Machine-learning estimates for materials that may not exist:

Compound	Symmetry	Theory	Maximum k_t² [%]
GaCaON	Pca21, no. 29	ML-DFT (r2SCAN)	5.8
P2Te2Se	R3m, no. 160	ML-r²SCAN+rVV10 and r²SCAN	11.2
TeS	P1, no. 1	ML-r²SCAN+rVV10 and r²SCAN	35.1
Mg2SiGeP4	I-4	ML-DFT (r2SCAN)	0.3